Estimated by a model fitted to DFT

cubic Li(100)/orthorhombic CuTe(001) interface by ML-r²SCAN+rVV10 → work of separation 1.75 J/m²
cubic CsAu(110)/tetragonal PbTiO3(100) interface by ML-r²SCAN+rVV10 → work of separation 0.71 J/m²
cubic TbZn(100)/cubic NaI(100) interface by ML-r²SCAN+rVV10 (remark: this method failed a lab check: work of separation) → work of separation 0.57 J/m²
Fd-3m MgCu2(110) on Fm-3m LiF(100) by ML-r²SCAN+rVV10 (remark: this method failed a lab check: work of separation) → work of separation 0.67 J/m²
Fm-3m ThGe(100) on P-3m1 CaMg2N2(10-11) by ML-r²SCAN+rVV10 (remark: this method failed a lab check: work of separation) → work of separation 0.83 J/m²
trigonal PtSe2(0001)/cubic LaTe(100) interface by ML-r²SCAN+rVV10 → work of separation 1.25 J/m²
Im-3m V(110) on Im-3m K(110) by ML-r²SCAN+rVV10 → work of separation 0.89 J/m²
cubic Au(100)/cubic TaC(100) interface by ML-r²SCAN+rVV10 → work of separation 1.9 J/m²
hexagonal LiO(0001)/trigonal SrSb2O6(11-20) interface by ML-r²SCAN+rVV10 → work of separation 1.03 J/m²
tetragonal MnPd(110)/cubic Si(110) interface by ML-r²SCAN+rVV10 (remark: this method failed a lab check: work of separation) → work of separation 2.98 J/m²
Fm-3m TbTe(100) on Pnma PtSi(100) by ML-r²SCAN+rVV10 → work of separation 1.79 J/m²
cubic NbN(100)/orthorhombic TiB(210) interface by ML-r²SCAN+rVV10 → work of separation 4.13 J/m²